The following values are all machine-learning estimates of the named functional's results, rather than calculations or measurements. Some random noise has been added.

Method: ML-predicted DFT-HSE06; property: binding energy E_b for neutral pair from neutral constituents (energy cost of separating the pair); structure: Fe incorporated on the Cd sublattice complexed with Ta incorporated on the Cd sublattice in zinc blende CdTe (F-43m); value: about 0.8 eV.
Applied to a F_Si-Cr_Si pair in diamond cubic silicon, ML-predicted DFT-HSE06 gives the binding energy (positive if they attract) (between neutral defects) as 2.35 eV.
For the Nb (110)/baddeleyite-structured HfO2 (-111) interface after the addition of 4.6 atoms of F per square nanometre (remark: this method failed a lab check: a work of adhesion's change between two substrates), the interfacial work of separation expected from ML-predicted r2SCAN+rVV10 is 1.29 J/m².
For one B atom in an interstitial position at the plane of contact between amorphous Y2O3 and Si (001) (remark: an idealized interface; a learned potential made the glass), ML-predicted DFT-r2SCAN gives the segregation energy (best interface site versus semiconductor bulk, negative values favour pile-up) as -1.8 eV.
ML-predicted DFT-HSE06 binding energy (positive if they attract) (between neutral defects) for the Zn_Mo-Cuᵢ associate in 2H-molybdenum(IV) sulfide: 1.0 eV.
If you need the E_bind for neutral defects (positive = bound) for a defect pair of a carbon dopant on a gallium site and interstitial lithium (C_Ga–Liᵢ) in gallium arsenide (GaAs), ML-predicted DFT-HSE06 gives about 0.23 eV.
Our ML-predicted DFT-HSE06 estimate of the binding energy of the complex (> 0 is attractive) for neutral pair from neutral constituents for a vacancy of Zr next to Ag on Hf's site in HfZrO4 (Pc, an ordered alloy) is -0.4 eV.
For the segregation energy (best interface site versus semiconductor bulk, negative values favour pile-up) of the Ni interstitial at an interface site in the TaN/Ge (001) stack (remark: an idealized interface), ML-predicted DFT-r2SCAN yields -1.72 eV.
This section concerns a N_i-Cu_i pair in silicon-I, whose binding energy (positive if they attract) (between neutral defects) in ML-predicted DFT-HSE06 is 1.4 eV.
For a system consisting of Co on Ga's site next to S on O's site in InGaZnO4 (P2/m, an ordered alloy), the ML-predicted DFT-HSE06 binding energy E_b for neutral pair from neutral constituents (isolated defects minus complex) is about 1.17 eV.
ML-predicted DFT-r2SCAN predicts the interfacial segregation energy for the S_i defect at the junction of amorphous Mg0.8Al0.2O1.1 and Si (001) (remark: an idealized interface; a learned potential made the glass) to be -2.7 eV.
Within ML-predicted DFT-r2SCAN, the interfacial work of separation for Zn (0001) on W2C (101) with 1/4 ML of S between them (remark: not checked against measurements) comes to about 1.1 J/m².
The ML-predicted DFT-r2SCAN prediction for the relaxed separation work (lower of the values for leaving the impurity on the film or on the substrate) of the CuAu (101)/Ru-terminated RuSi (111) boundary decorated with an amount of P equivalent to 0.44 ML (remark: not checked against measurements) is about 1.3 J/m².
For the overall cluster binding energy (all species neutral, positive when more stable than the fully separated parts) of a cluster of one N and one Sn substituted next to a vacancy in α-germanium, ML-predicted DFT-HSE06 yields about 2.4 eV.
At the ML-predicted DFT-r2SCAN level, the separation energy per unit area (after relaxation, impurity kept on the side that minimizes the energy) for TiN (001) deposited over 7.2e14 Mg atoms per square centimetre on TiSi (210) (remark: not checked against measurements) is 1.0 J/m².
